## tetragonal As2 Mg1 Sn1 (space group I4̄2d)
ML-DFT (r2SCAN) results
energy harvesting figure of merit in the optimum orientation: 0.04 GPa

## tetragonal Li2 Mg1 S4 Sn1 (space group I4̄)
ML-r2SCAN+rVV10 and r2SCAN results
energy harvesting figure of merit in the optimum orientation: 1.55 GPa

## orthorhombic In2 O5 Sr2 (space group Ima2)
ML-DFT (r2SCAN) results
energy harvesting figure of merit in the optimum orientation: 5.13 GPa

## Li2SbNbO6 (space group P4mm)
ML-DFT (r2SCAN) results
energy harvesting figure of merit in the optimum orientation: 6.63 GPa